Neural-network predictions for possibly hypothetical materials.

Formula & Symmetry & Functional & Result \\
\hline
Sb2LiF12 & P-1 & ML-HSE06 hybrid DFT & high-frequency dielectric constant ε$_{∞}$ 2.05 \\
Na$_{3}$SrCeCdAuSe$_{6}$ & P$\bar{1}$ & ML-r2SCAN meta-GGA & r2SCAN high-frequency relative permittivity 7.03 \\
barium iron sulfide (Ba$_{3}$Fe$_{2}$S$_{6}$) & I4/mmm & ML-HSE06 hybrid DFT & high-frequency dielectric constant ε$_{∞}$ 6.25 \\
KNaNi$_{2}$Si$_{4}$O$_{10}$F$_{2}$ & C2/m & ML-HSE06 hybrid DFT & high-frequency dielectric constant ε$_{∞}$ 2.49 \\